Learned estimates of DFT results for real and hypothetical materials.

crystal, space group, theory, remark, highest optical phonon frequency at Γ [cm-1]
Ni10NpS6Tl, "Imm2, #44", ML-r²SCAN+rVV10, without LO-TO splitting, 429
Ba3YSnRuO9, C2/m, ML-r2SCAN, without LO-TO splitting, 777
FeGe2 (iron digermanide), "Fddd, #70", ML-r2SCAN, without LO-TO splitting, 298
CaMo4O14Zn, "Cm, #8", ML-r²SCANh, without LO-TO splitting, 1024
Ba3TeO6 (barium orthotellurate), "P-1, #2", ML-r2SCAN, without LO-TO splitting, 702
MnSi2Ag2Te4S2, P1, ML-r2SCAN, without LO-TO splitting, 484
Cs2LiPSe4, P-1, ML-r²SCAN+rVV10, without LO-TO splitting, 477
AuBa2F6, "Cmce, #64", ML-r2SCAN, without LO-TO splitting, 468